- SrIrInGa (R3m, #160), (0001)-oriented surface: ML-r2SCAN meta-GGA work function Φ 2.26 eV
- InSb$_3$O$_6$ (C2, #5): ML-r²SCAN+U+rVV10 predicted energy band gap 2.60 eV
- WSe$_2$(0001)/Lu$_2$WO$_6$(101) interface, fit 2: ML-r²SCAN+rVV10 with HSE06 band edges valence band offset ΔE$_v$ (positive if lower in Lu$_2$WO$_6$) 2.85 eV
- glassy 69.2ZnO–22Al$_2$O$_3$–3.8Ga$_2$O$_3$–5MgO (mol%): ML-r²SCAN+rVV10 (remark: a learned potential made the glass) Young modulus 105 GPa